| Formula | Symmetry | Functional | Estimated direct gap E_g,dir with spin-orbit coupling included [eV] |
|---|---|---|---|
| LiBiCeO4 | Imma | ML-r2SCAN meta-GGA | 1.2 |
| ZrCu4Te4 | I-42m | ML-r2SCAN+rVV10 | 1.5 |
| SnNb2O6 (tin niobate) | R3m | ML-HSE06 hybrid DFT | 3.2 |
| GaSiO3 | P21 | ML-HSE06 hybrid DFT | 4.6 |
| Zn2CdMgP4 | P21 | ML-HSE06 hybrid DFT | 1.7 |
| RbAs2AtO8 | C2/m | ML-HSE06 hybrid DFT | 3.2 |
| Nb6Sn6GePb3O26 | P2 | ML-r2SCAN meta-GGA | 2.0 |
| CdSb2O6 | P42/mnm | ML-r2SCAN meta-GGA | 1.1 |
| K5NaBr6 | C2/m | ML-HSE06 hybrid DFT | 5.4 |
| SnFr2IBrCl2 | P21 | ML-r2SCAN+rVV10 | 1.7 |
| TlRbSnTe3 | P-1 | ML-r2SCAN+rVV10 | 1.1 |
| Co2GeS3 | Fdd2 | ML-HSE06 hybrid DFT | 1.1 |